{"compound": "K3Na(SeS)(CO3)", "space_group": "P31m", "system": "O vacancy", "method": "ML-DD-RSH-CAM", "remark": "further charges may be stable", "transition level above valence band (+1/0) [eV]": 1.87}
{"compound": "monoclinic La2SiO5 (lanthanum monosilicate)", "space_group": "No. 15", "system": "Zr substituting for La (Zr_La)", "method": "ML-r²SCAN with HSE06 band edges", "remark": "further charges may be stable", "transition level above valence band (+1/0) [eV]": 5.42}
{"compound": "monoclinic scandium tungsten nitride ScWN3", "space_group": "No. 11", "system": "Hf substituting for Sc (Hf_Sc)", "method": "ML-r²SCAN with HSE06 band edges", "remark": "further charges may be stable", "transition level above valence band (+1/0) [eV]": 2.35}
{"compound": "Cs3Y3PuS8", "space_group": "R-3m", "system": "Sr on Cs's site", "method": "ML-HSE06", "remark": "further charges may be stable", "transition level above valence band (+1/0) [eV]": 1.89}